ML estimates for known or invented materials (not calculations)

| compound | space group | method | atomic volume [Å3/atom] |
|---|---|---|---|
| Pt8AlSn2 | C2/m | ML-r²SCAN | 16.5 |